# Neural-network predictions (not first-principles results)

crystal & symmetry & functional & universal anisotropy index \\
\hline
YRh2Al3 & Cmcm & ML-r²SCAN & 1.07 \\
C6H5N3O3 & I4/mcm & ML-r²SCAN+rVV10 & 6.7 \\